Estimated by a model fitted to DFT

Task: estimate the ML-predicted r2SCAN+rVV10 result for an In(101)/Ta-terminated Ta<sub>2</sub>B(001) stack (remark: this method has passed no lab check, and failed one on pairs that react).
Answer: work of separation 2.6 J/m²

Task: estimate the ML-predicted r2SCAN+rVV10 result for the Cmcm AgCuS(100)/R-3m MgAl<sub>2</sub>Se<sub>4</sub>(0001) interface.
Answer: work of separation 0.3 J/m²

Task: estimate the ML-predicted r2SCAN+rVV10 result for the P4<sub>2</sub>/mnm SnO<sub>2</sub>(100)/Fm-3m CaF<sub>2</sub>(110) interface.
Answer: work of separation 1 J/m²

Task: estimate the ML-predicted r2SCAN+rVV10 result for the Cmcm SrSn(001)/P6<sub>3</sub>/mmc Tc(0001) interface.
Answer: work of separation 2 J/m²

Task: estimate the ML-predicted r2SCAN+rVV10 result for the P-6m2 WC(11-20)/P6<sub>3</sub>/mcm Hf<sub>5</sub>Al<sub>3</sub>N(10-10) interface.
Answer: work of separation 3.9 J/m²

Task: estimate the ML-predicted r2SCAN+rVV10 result for the P-3m1 CaO<sub>2</sub>H<sub>2</sub>(0001)/R-3 SbI<sub>3</sub>(0001) interface.
Answer: work of separation 0.2 J/m²

Q: What does ML-predicted r2SCAN+rVV10 give for I4/m Ti5Se4(100) on P6/mmm YCu5(11-21)?
A: The work of separation is 1.3 J/m².

Task: estimate the ML-predicted r2SCAN+rVV10 result for the P4<sub>2</sub>/mnm CrO<sub>2</sub>(100)/R-3c Ni<sub>3</sub>C(01-12) interface.
Answer: work of separation 2.5 J/m²

Q: What does ML-predicted r2SCAN+rVV10 give for a Cu<sub>3</sub>Au(111)/TaN-terminated Ta<sub>2</sub>N(−12−11) stack (remark: this method has passed no lab check, and failed one on pairs that react)?
A: The work of separation is 3.2 J/m².

Task: estimate the ML-predicted r2SCAN+rVV10 result for the P6<sub>3</sub>mc BeO(11-20)/Pnma MgB<sub>4</sub>(101) interface.
Answer: work of separation 1.5 J/m²

Task: estimate the ML-predicted r2SCAN+rVV10 result for the Pbcn Rh<sub>2</sub>S<sub>3</sub>(100)/F-43m LiAlSi(100) interface.
Answer: work of separation 2.6 J/m²

Task: estimate the ML-predicted r2SCAN+rVV10 result for P63/mmc Tm(10-11) on Pm-3m MgAu(100).
Answer: work of separation 3.1 J/m²

Q: What does ML-predicted r2SCAN+rVV10 give for Pm-3m LaPb3(110) on Pm-3m TiRu(110)?
A: The work of separation is 2.4 J/m².

Q: What does ML-predicted r2SCAN+rVV10 give for the Pm-3m PrMg(100)/Fdd2 Y<sub>3</sub>Ge<sub>5</sub>(001) interface?
A: The work of separation is 2.2 J/m².

Task: estimate the ML-predicted r2SCAN+rVV10 result for the Fm-3m Au(111)/F-43m CuCl(110) interface (remark: this method failed a lab check: work of separation).
Answer: work of separation 0.9 J/m²

Task: estimate the ML-predicted r2SCAN+rVV10 result for C2/c Pd5B2(100) on Im-3m Nb(110).
Answer: work of separation 4 J/m²

Task: estimate the ML-predicted r2SCAN+rVV10 result for Pm-3m CoAl(110) on Pnnm RuSb2(010) (remark: this method failed a lab check: work of separation).
Answer: work of separation 2 J/m²

Q: What does ML-predicted r2SCAN+rVV10 give for CuAu(101) on O-ended PdCoO2(0001) (delafossite structure) (remark: this method has passed no lab check, and failed one on pairs that react)?
A: The work of separation is 2.7 J/m².